compound; space group; system; functional; remark; result
Si0.91Ti0.05Sc0.04O1.752N0.152 glass; -; -; ML-DFT-r2SCAN; a learned potential made the glass; energy of formation per atom -2.77 eV/atom
(213) ThCu2O4 surface; #88; -; ML-DFT-r2SCAN; -; valence band maximum below the vacuum level 4.75 eV
amorphous Hf31S46As23; -; -; ML-r2SCAN+rVV10; a learned potential made the glass; mass density ρ_m 7.21 g/cm3
KTa0.5Nb0.5O3–Ba0.5Sr0.5Hf0.25Ti0.75O3 heterointerface, strained to KTa0.5Nb0.5O3 (001); -; -; an ML model of a dielectric-dependent hybrid with spin–orbit coupling; this method failed a lab check; valence band offset of the first layer with respect to the second layer -0.12 eV
Sb25Ge7Te68 glass; -; -; ML-r2SCAN+rVV10; a learned potential made the glass; elastic modulus (E) 21.1 GPa
(211) PdZr surface; #225; -; ML-DFT-r2SCAN; -; N adsorption energy (r2SCAN) -2.67 eV
K2CoP2S7; C2/m; -; ML-r2SCAN+rVV10; -; electron effective mass m* 10.0 m_0
AlLiSi2As4; #82; -; ML-r2SCANh; -; formation enthalpy -0.38 eV/atom
WN(0001)/Lu(0001) stack, lattice match 2; -; -; ML-r2SCAN+rVV10; this method failed a lab check; interfacial work of separation 5.66 J m-2
Mg0.125Zn0.875O/Mg0.25Cd0.125Zn0.625O on In0.1875Al0.8125N(0001); -; -; ML-HSE06 with spin–orbit coupling; this method failed a lab check; valence band offset of the first layer with respect to the second layer 0.08 eV
CuGa2 on Si(111), with segregated S; -; -; ML-DFT-r2SCAN; -; interface energy E_int 0.39 J m-2
MoPdTi; #216; -; ML-DFT-r2SCAN; without LO-TO splitting; highest optical phonon frequency at Γ 252 cm^-1
NaH2F3; #62; -; ML-DFT-r2SCAN; -; bulk modulus K 26.9 GPa
AlTi2Co2; #123; -; ML-DFT-r2SCAN; -; estimated E_gap 0.00 eV
31.6La2O3-39.5ZrO2-28.9HfO2 glass (mol%); -; -; ML-r2SCAN+rVV10; a learned potential made the glass; elastic modulus (E) 105 GPa
TlLa(SeO3)2; C2/c; (001) surface, from the bulk band edges; ML-DFT-r2SCAN; -; valence band maximum below the vacuum level 6.23 eV